Estimates, from a fitted model

Columns: ML-estimated energy gap [eV]; ML-estimated Young modulus [GPa]
Sr2FeMoS6: 0.78 58
Na0.12K0.88AsSe2 (Cc): 1.86 21.9
Sm2Ca0.3Sr0.7SiO6: 5.94 161
In2Se3.78Te0.22Zn: 1.79 49.7
La2.5Ca0.5Te4: 1.04 65
BaBiSe2F (P4/nmm): 0.85 55
YWN3: 2.02 144
Ag2In2S3Te: 1.60 40.2
Ca3O7Te2 (I4/mmm): 3.94 65
Ba0.1Ga2Pb0.9S4: 2.56 52
Ag2Te0.85P0.15: 0.63 36.0
CoO9Sr3Ta2: 2.92 191
ZnS0.9Se0.1: 3.36 87
Hf3Rb4Se14: 1.92 30.4
CoMnO6Sc2: 1.55 206
Al0.14In0.86P: 1.71 88
Cs3O4V: 4.05 29.2
GaAs0.95Bi0.05 (F-43m): 1.08 106
Zn0.6Mn2.4O4: 2.00 156
La3LuSe5.97O0.03: 1.34 77
TiMn2As2O11: 2.27 122
Ge3Ir2Se3: 0.74 177
AgLiMgS2: 3.08 59
ZnIn4P4S: 1.55 84
CdPt0.1Si0.9P2: 1.79 101
Na2Ga2SnSe4.5S1.5: 2.37 28.5
InBr0.75Cl0.25: 2.05 21.8
Mg0.88Cd0.12CO3: 6.13 139
Sb0.1Bi1.9S3: 1.27 47.1
N0.75C2.25H2 (P-1): 2.79 18.6
CdSe0.08Te0.92: 1.44 38.5
Cu3Zn2In3Te4.8Sb3.2: 0.86 58